ML estimates (not simulated directly):

Calculations on C12H8Cl2O9P2VZn2 (P-1) with ML-r²SCAN+rVV10 yield an electron effective mass of 13 m_e. With ML-r2SCAN, we obtain for AgLiF4 (C2/c) an electron effective mass of 5 m_e. Calculations on Cs2CaEuSb2 (P-4m2) with ML-r²SCAN+rVV10 yield an electron effective mass of 0.5 m_e. Calculations on La6ScInAg2Ge2S16 (P2_1/m) with ML-r2SCAN yield an electron effective mass of 1.5 m_e. Calculations on La2BaFeO6 (P-1) with ML-r²SCAN+U yield an electron effective mass of 4 m_e. Calculations on K6VCl8 (R-3c) with ML-r²SCAN+U+rVV10 yield an electron effective mass of 3 m_e. Calculations on KCrSnO4 (Pm) with ML-r2SCAN yield an electron effective mass of 0.6 m_e. With ML-r2SCAN, we obtain for K3YF6 (Fm-3m) an electron effective mass of 0.6 m_e. With ML-r2SCAN, we obtain for CuHfSnO5 (P2_1/c) an electron effective mass of 9 m_e. Calculations on Be3TeSe2 (Imm2) with ML-r²SCAN+rVV10 yield an electron effective mass of 0.4 m_e. With ML-r²SCAN+U, we obtain for MgV2SiO8 (I-42d) an electron effective mass of 4 m_e. Calculations on BaBi(AgF4)F6 (Pnma) with ML-r2SCAN yield an electron effective mass of 10 m_e. Calculations on CaBaTcH6 (P-42_1m) with ML-r2SCAN yield an electron effective mass of 3 m_e. With ML-r2SCAN, we obtain for ScSiO2N (P6_3cm) an electron effective mass of 2.3 m_e. Calculations on BaMgSnF7 (Pnma) with ML-r²SCAN+U yield an electron effective mass of 6 m_e. Calculations on MnAl2Sb2Te (P3m1) with ML-r²SCAN+rVV10 yield an electron effective mass of 1.1 m_e.